Surrogate-model predictions

{"compound": "tetragonal NbGa₃ (001)/tetragonal W₂B (101)", "method": "ML-r2SCAN+rVV10", "work of separation W_sep [J/m²]": 4.05}
{"compound": "Y (0001)/Nb₂C (011̄1) (anti-CdI2 structure) interface", "method": "ML-r2SCAN+rVV10", "remark": "this method has passed no lab check, and failed one on pairs that react", "work of separation W_sep [J/m²]": 2.97}
{"compound": "cubic LaCd (111)/hexagonal TaS₂ (0001)", "method": "ML-r2SCAN+rVV10", "work of separation W_sep [J/m²]": 2.21}
{"compound": "cubic HoTl (100)/cubic HfB₁₂ (100)", "method": "ML-r2SCAN+rVV10", "work of separation W_sep [J/m²]": 3.97}
{"compound": "cubic ZrRu (111)/tetragonal AlGaAs₂ (100) [zincblende (110)]", "method": "ML-r2SCAN+rVV10", "remark": "this method failed a lab check: work of separation", "work of separation W_sep [J/m²]": 3.12}
{"compound": "tetragonal YSi₂ (001)/hexagonal MoN (101̄0)", "method": "ML-r2SCAN+rVV10", "work of separation W_sep [J/m²]": 2.88}
{"compound": "cubic Co (111)/tetragonal Nb₃B₂ (110)", "method": "ML-r2SCAN+rVV10", "work of separation W_sep [J/m²]": 4.8}
{"compound": "Pm-3m LaZn(111) on F-43m AgI(110)", "method": "ML-r2SCAN+rVV10", "remark": "this method failed a lab check: work of separation", "work of separation W_sep [J/m²]": 1.69}
{"compound": "tetragonal ZnSnP₂ (101)/hexagonal WS₂ (0001)", "method": "ML-r2SCAN+rVV10", "work of separation W_sep [J/m²]": 0.17}
{"compound": "rhombohedral Al₂O₃ (011̄2)/rhombohedral KPrTe₂ (101̄4)", "method": "ML-r2SCAN+rVV10", "work of separation W_sep [J/m²]": 0.88}
{"compound": "cubic ScPt₃ (111)/hexagonal Pd₂Si (112̄1)", "method": "ML-r2SCAN+rVV10", "work of separation W_sep [J/m²]": 3.51}
{"compound": "orthorhombic TaNi₃ (001)/monoclinic MoO₂ (100)", "method": "ML-r2SCAN+rVV10", "work of separation W_sep [J/m²]": 2.2}
{"compound": "cubic Ti₃AlC (100)/cubic NdS (100)", "method": "ML-r2SCAN+rVV10", "work of separation W_sep [J/m²]": 2.32}
{"compound": "tetragonal Co₂B (110)/cubic LiF (100)", "method": "ML-r2SCAN+rVV10", "remark": "this method failed a lab check: work of separation", "work of separation W_sep [J/m²]": 0.61}
{"compound": "Fm-3m PbSe(100) on Pnnm RuAs2(101)", "method": "ML-r2SCAN+rVV10", "work of separation W_sep [J/m²]": 1.17}
{"compound": "hexagonal Ru (101̄1)/cubic GeTe (111)", "method": "ML-r2SCAN+rVV10", "remark": "this method failed a lab check: work of separation", "work of separation W_sep [J/m²]": 2.78}
{"compound": "Fm-3m ThN(111) on F-43m CdTe(111)A", "method": "ML-r2SCAN+rVV10", "remark": "this method failed a lab check: work of separation", "work of separation W_sep [J/m²]": 1.63}
{"compound": "CoAl(110) on PbF2(111) (fluorite structure)", "method": "ML-r2SCAN+rVV10", "remark": "this method failed a lab check: a work of adhesion's change between two substrates", "work of separation W_sep [J/m²]": 1.06}
{"compound": "cubic KI (110)/orthorhombic K₂S₃ (010)", "method": "ML-r2SCAN+rVV10", "work of separation W_sep [J/m²]": 0.28}
{"compound": "tetragonal BaHfN₂ (001)/hexagonal SrCuAs (101̄0)", "method": "ML-r2SCAN+rVV10", "work of separation W_sep [J/m²]": 1.27}
{"compound": "tetragonal NiF₂ (100)/orthorhombic LaGaO₃ (001)", "method": "ML-r2SCAN+rVV10", "work of separation W_sep [J/m²]": 1.74}
{"compound": "orthorhombic As₂O₅ (101)/tetragonal MnF₂ (100)", "method": "ML-r2SCAN+rVV10", "work of separation W_sep [J/m²]": 0.53}
{"compound": "P63/mmc Zr(0001) on I41/amd BaCu2O2(100)", "method": "ML-r2SCAN+rVV10", "remark": "this method failed a lab check: work of separation", "work of separation W_sep [J/m²]": 2.21}
{"compound": "I-4 Ni3P(100) on I4/mcm KN3(001)", "method": "ML-r2SCAN+rVV10", "remark": "this method failed a lab check: work of separation", "work of separation W_sep [J/m²]": 0.8}